Estimates, from a fitted model

ML-estimated band gap [electron volts]:
NaSn₂BiO₆, 3.1
La₃Zr₂As₉O₃₁, 5.0
VBi(SO4)2, 2.3
AgYCl4, 4.8
Sb₂Tl₄CuCl₁₂, 1.7
KCu₄O₃, 1.6
LiCaAl₀.₉₅Fe₀.₀₅F₆, 6.8
Gd₃Mg₂Sb₃O₁₄, 4.7
Pb₀.₉Ba₀.₁S, 0.9
Ba₂N₃Nb, 2.3
Ga₂Ge₃S₃, 1.6
RbCrSe₃O₈, 3.0
Ba(MgAs)2, 1.5
K0.02Rb1.98ZnO2, 3.6
Sn₀.₁₂Te₀.₁₅Pb₀.₈₅Se₀.₈₈, 0.18
Zn₀.₉₈Mo₀.₀₂S, 3.5
Sr2MnTeO6, 2.9
Cs₃YAg₁₄HgS₁₁, 1.5
BaMnHgO₄, 1.7
K₂CaV₄O₁₂, 2.9
ScRbZrS4, 1.9
TlBiSb₂Se₆, 0.8
Sn₀.₈₅Hg₀.₉₄Bi₁.₈₄Sb₀.₁₅Te₅, 0.26
K2Hg3S4, 2.5
Na₂Co₃Se₄, 0.9
InAgO0.2Se1.8, 1.3
BaTa₂Bi₂S₉, 1.3
Sb₄GeSe₇, 0.79
Ba₃NaSnO₆, 3.8
TbBaCuSe₃, 1.9
orthorhombic BaDy₂Se₄ (#62), 2.2
BaSnS₃, 1.7